{"compound": "tetragonal Nd₂RhAu", "space_group": "P4/mmm", "method": "ML-r2SCAN meta-GGA", "bulk resistivity at room temperature [uOhm cm]": 25.6}